Estimates, from a fitted model

For Co3Si2Se2, the room-temperature ML-estimated room-temperature resistivity is 81 μΩ cm.

For Na2TlBrCl2, the room-temperature ML-estimated high-frequency dielectric constant is 3.6.

For BaSO₃, the room-temperature ML-estimated band gap is 5.72 eV.

For CoI3, the room-temperature ML-estimated formation energy is -0.25 eV/atom.